# Surrogate-model predictions (not calculations)

With ML-HSE06 + spin-orbit coupling, we obtain for the In0.125Ga0.875As/In0.25Al0.3125Ga0.4375As0.375P0.625 interface, pseudomorphic on GaAs(001) (remark: this method failed a lab check) a ΔEv (In0.125Ga0.875As relative to In0.25Al0.3125Ga0.4375As0.375P0.625) of 0.5 eV.